Zr3ScMn4B8 (P63/mmc) by ML-DFT (r2SCAN) => Young's modulus E 358 GPa
Sr3Tl2Sn (Cmmm, orthorhombic) by ML-DFT (r2SCAN) => ρλ along the worst axis 30.6 ×10⁻¹⁶ Ω m²